Machine-learning estimates, not calculations

crystal	method	remark	result
Ta2O5 (100) (C2/c)/Al2O3 (0001) (R-3c) junction	ML-predicted r2SCAN+rVV10	-	ideal work of separation (W_sep) 1.2 J/m2
SrCl2 (110) (Fm-3m)/RbGeI3 (110) (Pm-3m) junction	ML-predicted r2SCAN+rVV10	-	ideal work of separation (W_sep) 0.2 J/m2
Cmc21 Ge2ON2(100) on R-3 CaPdF6(11-20)	ML-predicted r2SCAN+rVV10	-	ideal work of separation (W_sep) 1.5 J/m2
Rh (001) on Li3PO4 (010)	ML-predicted r2SCAN+rVV10	this method failed a lab check: a work of adhesion's change between two substrates	separation work 0.8 J/m2